Machine-learning estimates, not calculations

cubic CdSe (110) on top of t-ZrO2 (100) | ML-r²SCAN+rVV10 | work of separation: 0.7 J/m²
Fm-3m PbS(111) on C2/c Bi2Se3O10(100) | ML-r²SCAN+rVV10 | work of separation: 0.3 J/m²
orthorhombic V6Si5 (011) on top of tetragonal BaSe3 (100) | ML-r²SCAN+rVV10 (remark: this method failed a lab check: work of separation) | work of separation: 2 J/m²
face-centered cubic Ni (110) on top of cubic PtAl (100) | ML-r²SCAN+rVV10 | work of separation: 3.6 J/m²
hexagonal Ta2GaC (0001) on top of orthorhombic CoB (110) | ML-r²SCAN+rVV10 | work of separation: 5.4 J/m²
orthorhombic YGe3 (010) on top of hexagonal Hf5Ge3 (10-10) | ML-r²SCAN+rVV10 | work of separation: 3.5 J/m²
InSe (0001) (P-6m2) on top of tetragonal PbTiO3 (100) | ML-r²SCAN+rVV10 | work of separation: 0.3 J/m²
orthorhombic IrSi (011) on top of trigonal CaSb2O6 (10-11) | ML-r²SCAN+rVV10 (remark: this method failed a lab check: work of separation) | work of separation: 2.3 J/m²
tetragonal NbPd3 (112) on top of face-centered cubic Au (100) | ML-r²SCAN+rVV10 | work of separation: 3.1 J/m²
orthorhombic YGe3 (010) on top of cubic AlSb (100) | ML-r²SCAN+rVV10 (remark: this method failed a lab check: work of separation) | work of separation: 2 J/m²
trigonal Ti2O (01-11) on top of chalcopyrite CuBS2 (110) | ML-r²SCAN+rVV10 (remark: this method failed a lab check: work of separation) | work of separation: 2.1 J/m²
tetragonal Zr5Te4 (110) on top of trigonal Co2AlSi2 (11-20) | ML-r²SCAN+rVV10 | work of separation: 1.4 J/m²
tetragonal Hf2Si (101) on top of monoclinic BiSe2 (10-1) | ML-r²SCAN+rVV10 (remark: this method failed a lab check: work of separation) | work of separation: 2.9 J/m²
B-terminated ScB2 (11−21) covered by Au (111) | ML-r²SCAN+rVV10 (remark: this method has passed no lab check, and failed one on pairs that react) | work of separation: 2.9 J/m²
cubic LuPd (100) on top of monoclinic CuAl (11-2) | ML-r²SCAN+rVV10 | work of separation: 3 J/m²
rhombohedral KSmS2 (10-14) on top of cubic Xe (110) | ML-r²SCAN+rVV10 | work of separation: 0.1 J/m²
cubic ScPt3 (110) on top of hexagonal YB2 (10-10) | ML-r²SCAN+rVV10 | work of separation: 5.5 J/m²
Pnma PdGe(111) on Pm-3m CoAl(100) | ML-r²SCAN+rVV10 | work of separation: 4.8 J/m²
orthorhombic Au2O3 (110) on top of cubic AlP (110) | ML-r²SCAN+rVV10 | work of separation: 3.9 J/m²
cubic PbSe (110) on top of hexagonal BN (0001) | ML-r²SCAN+rVV10 | work of separation: 0.3 J/m²
NbN (001) covered by Pt (111) | ML-r²SCAN+rVV10 (remark: this method has passed no lab check, and failed one on pairs that react) | work of separation: 3.5 J/m²
cubic ZrMo2 (100) on top of cubic LaPt2 (110) | ML-r²SCAN+rVV10 | work of separation: 3.7 J/m²
orthorhombic perovskite SrNbO3 (010) on top of B2 ThTe (110) | ML-r²SCAN+rVV10 | work of separation: 1.8 J/m²
P43212 Y2Ge2O7(001) on P4/mmm K2PdCl4(001) | ML-r²SCAN+rVV10 | work of separation: 1 J/m²
C2/m As2Te3(100) on P42/ncm AuBr(001) | ML-r²SCAN+rVV10 | work of separation: 0.2 J/m²
tetragonal Ba2ZrO4 (001) on top of tetragonal AgGaS2 (101) | ML-r²SCAN+rVV10 | work of separation: 0.9 J/m²
cubic VH2 (111) on top of orthorhombic MoGe2 (101) | ML-r²SCAN+rVV10 | work of separation: 2.1 J/m²
P4/mmm FePt(001) on P6/mmm SrPd5(10-10) | ML-r²SCAN+rVV10 | work of separation: 3.8 J/m²
orthorhombic BaPd (010) on top of marcasite-type NiSb2 (010) | ML-r²SCAN+rVV10 | work of separation: 1.4 J/m²
hexagonal NbAu2 (10-10) on top of cubic LaMg2 (111) | ML-r²SCAN+rVV10 | work of separation: 2.9 J/m²
Pm-3n V3Ge(110) on Fd-3m Si(110) | ML-r²SCAN+rVV10 (remark: this method failed a lab check: work of separation) | work of separation: 4.9 J/m²
Fm-3m Mg2Ge(111) on P63mc BeO(10-10) | ML-r²SCAN+rVV10 | work of separation: 0.6 J/m²